A fitted model's guesses for known or invented materials (not simulated directly).

We ran ML-HSE06 with spin–orbit coupling on the junction between Al0.4375Ga0.5625As0.5625P0.4375 and AlAs, strained to GaAs0.875Sb0.125 (001) (remark: this method failed a lab check) and found that its valence-band offset (Al0.4375Ga0.5625As0.5625P0.4375 minus AlAs) is 0.23 eV. We ran ML-HSE06 with spin–orbit coupling on the junction between GaSb and InAs0.3125P0.6875, strained to GaSb (110) (remark: this method failed a lab check) and found that its valence-band offset (GaSb minus InAs0.3125P0.6875) is 0.76 eV. When the junction between In0.125Al0.8125Ga0.0625N and In0.125Al0.875N, strained to ZnO (10−10) is calculated with ML-HSE06 with spin–orbit coupling (remark: this method failed a lab check), the valence-band offset (In0.125Al0.8125Ga0.0625N minus In0.125Al0.875N) is 0.00 eV. We ran ML-HSE06 with spin–orbit coupling on the junction between In0.25Al0.75As0.75Sb0.25 and Al0.6875Ga0.3125Sb, strained to GaSb (001) (remark: this method failed a lab check) and found that its valence-band offset (In0.25Al0.75As0.75Sb0.25 minus Al0.6875Ga0.3125Sb) is -0.31 eV. We ran ML-HSE06 with spin–orbit coupling on the junction between ZnSe0.6875Te0.3125 and Hg0.125Zn0.6875Cd0.1875Se, strained to GaAs (001) (remark: this method failed a lab check) and found that its valence-band offset (ZnSe0.6875Te0.3125 minus Hg0.125Zn0.6875Cd0.1875Se) is 0.40 eV. When the junction between In0.375Ga0.625As0.25P0.75 and In0.375Al0.625As0.1875P0.8125, strained to GaAs (001) is calculated with ML-HSE06 with spin–orbit coupling (remark: this method failed a lab check), the valence-band offset (In0.375Ga0.625As0.25P0.75 minus In0.375Al0.625As0.1875P0.8125) is 0.37 eV. When MgS0.5625Te0.4375/In0.3125Al0.6875As0.25Sb0.75 on InAs(001) is calculated with ML-HSE06 with spin–orbit coupling (remark: this method failed a lab check), the valence-band offset (MgS0.5625Te0.4375 minus In0.3125Al0.6875As0.25Sb0.75) is -1.43 eV. When the junction between Mg0.125Zn0.875O and GaN, strained to GaN (0001) is calculated with ML-HSE06 with spin–orbit coupling (remark: this method failed a lab check), the valence-band offset (Mg0.125Zn0.875O minus GaN) is 0.00 eV. When the junction between In0.25Al0.75Sb and In0.125Ga0.875Sb, strained to GaSb (001) is calculated with ML-HSE06 with spin–orbit coupling (remark: this method failed a lab check), the valence-band offset (In0.25Al0.75Sb minus In0.125Ga0.875Sb) is -0.28 eV. When the junction between InAs and MgS0.75Te0.25, strained to GaSb (110) is calculated with ML-HSE06 with spin–orbit coupling (remark: this method failed a lab check), the valence-band offset (InAs minus MgS0.75Te0.25) is 1.09 eV. When the junction between In0.8125Ga0.1875As and In0.25Al0.5625Ga0.1875As0.875Sb0.125, strained to GaSb (001) is calculated with ML-HSE06 with spin–orbit coupling (remark: this method failed a lab check), the valence-band offset (In0.8125Ga0.1875As minus In0.25Al0.5625Ga0.1875As0.875Sb0.125) is -0.01 eV. We ran ML-HSE06 with spin–orbit coupling on the junction between GaAs0.5Sb0.5 and In0.625Al0.375As0.4375Sb0.5625, strained to InAs (001) (remark: this method failed a lab check) and found that its valence-band offset (GaAs0.5Sb0.5 minus In0.625Al0.375As0.4375Sb0.5625) is 0.18 eV. When In0.25Ga0.75As/In0.6875Al0.3125As0.4375P0.5625 on In0.81Al0.19As(001) is calculated with ML-HSE06 with spin–orbit coupling (remark: this method failed a lab check), the valence-band offset (In0.25Ga0.75As minus In0.6875Al0.3125As0.4375P0.5625) is 0.44 eV. When GaAs0.875P0.125/Al0.9375Ga0.0625P0.625Sb0.375 on GaAs(001) is calculated with ML-HSE06 with spin–orbit coupling (remark: this method failed a lab check), the valence-band offset (GaAs0.875P0.125 minus Al0.9375Ga0.0625P0.625Sb0.375) is 0.00 eV. When the junction between In0.9375Ga0.0625Sb and In0.3125Al0.1875Ga0.5As0.75Sb0.25, strained to In0.75Al0.25As (110) is calculated with ML-HSE06 with spin–orbit coupling (remark: this method failed a lab check), the valence-band offset (In0.9375Ga0.0625Sb minus In0.3125Al0.1875Ga0.5As0.75Sb0.25) is 0.93 eV. We ran ML-HSE06 with spin–orbit coupling on GaP/AlAs on GaAs0.5625P0.4375(001) (remark: this method failed a lab check) and found that its valence-band offset (GaP minus AlAs) is 0.11 eV. When the junction between Al0.875Ga0.125Sb and Al0.4375Ga0.5625As0.125Sb0.875, strained to In0.3125Ga0.6875Sb (001) is calculated with ML-HSE06 with spin–orbit coupling (remark: this method failed a lab check), the valence-band offset (Al0.875Ga0.125Sb minus Al0.4375Ga0.5625As0.125Sb0.875) is -0.23 eV. When the junction between Al0.9375Ga0.0625As and AlAs0.375P0.625, strained to GaAs (001) is calculated with ML-HSE06 with spin–orbit coupling (remark: this method failed a lab check), the valence-band offset (Al0.9375Ga0.0625As minus AlAs0.375P0.625) is 0.24 eV. We ran ML-HSE06 with spin–orbit coupling on the junction between In0.3125Al0.6875Sb and In0.6875Ga0.3125P0.5Sb0.5, strained to In0.3125Ga0.6875Sb (110) (remark: this method failed a lab check) and found that its valence-band offset (In0.3125Al0.6875Sb minus In0.6875Ga0.3125P0.5Sb0.5) is 0.05 eV. When InAs/InAs0.375P0.1875Sb0.4375 on GaSb(110) is calculated with ML-HSE06 with spin–orbit coupling (remark: this method failed a lab check), the valence-band offset (InAs minus InAs0.375P0.1875Sb0.4375) is -0.41 eV. When In0.25Ga0.75As/In0.9375Al0.0625As0.8125Sb0.1875 on InP0.4375Sb0.5625(001) is calculated with ML-HSE06 with spin–orbit coupling (remark: this method failed a lab check), the valence-band offset (In0.25Ga0.75As minus In0.9375Al0.0625As0.8125Sb0.1875) is 0.19 eV. When the junction between In0.1875Al0.8125Sb and Zn0.125Cd0.875Se0.25Te0.75, strained to Hg0.375Cd0.625Te (001) is calculated with ML-HSE06 with spin–orbit coupling (remark: this method failed a lab check), the valence-band offset (In0.1875Al0.8125Sb minus Zn0.125Cd0.875Se0.25Te0.75) is 0.52 eV. When the junction between Zn0.25Cd0.5Mg0.25Te and MgTe, strained to CdTe (001) is calculated with ML-HSE06 with spin–orbit coupling (remark: this method failed a lab check), the valence-band offset (Zn0.25Cd0.5Mg0.25Te minus MgTe) is 0.57 eV. We ran ML-HSE06 with spin–orbit coupling on the junction between In0.5Ga0.5As0.8125P0.1875 and In0.375Ga0.625As0.8125P0.1875, strained to Ge (110) (remark: this method failed a lab check) and found that its valence-band offset (In0.5Ga0.5As0.8125P0.1875 minus In0.375Ga0.625As0.8125P0.1875) is 0.04 eV.